A fitted model's guesses (not calculations):

TaRu on Si(110), with segregated H by ML-r²SCAN → areal energy density of the interface 0.0 J/m²
WNi4 on α-Ga2O3(0001) by ML-r²SCAN → areal energy density of the interface 2.1 J/m²